Surrogate-model predictions

formula	symmetry	system	theory	remark	result
4H-SiC	P63mc	F on Si's site next to Sc on Si's site	surrogate HSE06	shallow levels aren't counted	energy of the +2/+1 transition above the valence band top 0.55 eV
C	Fd-3m	O_i interstitial beside Ti replacing a C atom	surrogate HSE06	shallow levels aren't counted	0/-2 level relative to the VBM 3.81 eV
2H-WSe2	-	vacancy of Se next to interstitial Li	surrogate HSE06	shallow levels aren't counted	+1/0 ionization level above the VBM 0.6 eV
CaF2	Fm-3m	substitutional Ge on the Ca site next to an interstitial O atom	ML-predicted HSE06	shallow levels aren't counted	thermodynamic +1/0 level above the valence band 3.05 eV